# Surrogate-model predictions for possibly hypothetical materials

When the (110) surface plane of ZrTaBiSe$_{2}$O$_{10}$ (Pa$\bar{3}$) is calculated with ML-r2SCAN+rVV10, the IP is 6.88 eV.
We ran an ML model of the study of a defect (r2SCAN, against HSE06's band edges) on a Mg-on-Cu substitution in Rb$_{3}$CuSi$_{4}$ (Pmmn) (remark: further charges may be stable) and found that its defect formation energy (DFE) with E$_{F}$ at the center of the band gap, under defect-favoring growth conditions is 1.05 eV.
When a SrSi$_{6}$N$_{8}$(100)/Sb$_{2}$Te$_{3}$(0001) stack is calculated with ML-r2SCAN+rVV10 with HSE06 band edges, the valence band lineup (SrSi$_{6}$N$_{8}$ measured from Sb$_{2}$Te$_{3}$) is -2.20 eV.
We ran ML-r2SCAN+rVV10 on Lu$_{3}$Mn$_{3}$Al$_{3}$Te$_{4}$Se$_{8}$ (Pc) and found that its estimated bandgap is 1.60 eV.
We ran ML-r2SCAN+rVV10 on C8H18Si2 (I4/mmm) and found that its modulus of rigidity is 5.4 GPa.
We ran ML-r2SCAN with HSE06 band edges on a F interstitial in Ba$_{3}$Ga$_{2}$F$_{12}$ (Pnnm) (optimal growth conditions for forming the defect) (remark: further charges may be stable) and found that its defect formation energy E^f for a mid-gap Fermi level is -0.04 eV.
We ran ML-r2SCAN+U on paired Ti-on-Ba and Ba-on-Ti antisites in Ba$_{3}$TiO$_{5}$ (P4/ncc) (charge: 0) and found that its energy required to interchange two atoms on nearby lattice sites is 4.48 eV.
We ran ML-r2SCAN on Th$_{6}$Pa$_{2}$PtC$_{9}$ (P4/mmm) (remark: without LO-TO splitting) and found that its highest optical phonon frequency at Γ is 620 cm-1.